Output of a DFT surrogate (not simulated directly)

Compound	Symmetry	Functional	Solar absorptance αs (opaque) [%]
calcium iridium silicide (Ca2IrSi)	P2_1/m	ML-r2SCAN	48.8
palladium gold hydride (PdAu3H)	P4/mmm	ML-r2SCAN	32.2
Pt-Al compound Pt5Al3	Pbam	ML-r2SCAN	39.7
Sc2Ti5Al4Zn6Ir3	Pmmn	ML-r2SCAN	43.5
titanium indium selenide (Ti8In2Se)	P4/mmm	ML-r2SCAN	44.0
La-Ru-Sn compound La6RuSn2	P-62m	ML-r2SCAN	44.0
Sc-Ta-Al compound Sc3TaAl8	R3m	ML-r2SCAN	40.7
yttrium palladium copper silicide (Y2Pd3CuSi4)	Pmm2	ML-r2SCAN	41.9